orthorhombic MgHg₂S₃ (space group C222₁) by ML-r2SCAN+rVV10 (remark: without LO-TO splitting) → highest-frequency Γ mode without LO–TO splitting 366 1/cm
(0001)-oriented trigonal Zr₂SnO₆ surface (space group P321) by ML-r²SCAN → surface energy 1.4 J/m^2
monoclinic GaHf₂O₄ (space group Pc) by ML-r²SCAN → B_0 124 GPa
tetragonal Sr₂Be₃CoB₄Ir₄ (space group I4̄) by ML-r²SCAN → plasma frequency 2.9 eV
orthorhombic Fe₂RhCu (space group Immm) by ML-GGA-PBEsol → bulk resistivity at room temperature 7 μΩ·cm
a-Sb₉Ge₁₃Si₅S₄₉Te₂₄ by ML-r2SCAN+D3 (remark: a learned potential made the glass) → predicted bandgap without tail states 1.6 eV
trigonal CuNiGe₂O₆ (space group P3c1) by ML-r2SCAN+U → conduction-band effective mass 5 mₑ
rhombohedral YVSe₂ (space group R3̄m) by ML-GGA-PBEsol → predicted E_gap 0.0 eV
Sc6Cu2Au (space group Immm) by ML-r²SCAN → plasma frequency 1.6 eV
AgPtP2S6 (space group P21/c), (001) surface, from the bulk band edges by ML-r2SCAN+rVV10 → valence band maximum below the vacuum level 5.9 eV
CaMnV2O8 (space group C2/m) by ML-HSE → ε_∞ 4.3
rhombohedral DyCo₁₂B₆ (space group R3̄m) by ML-r²SCAN → orientation-averaged linear expansion coefficient α(300 K) 9 ×10⁻⁶ K⁻¹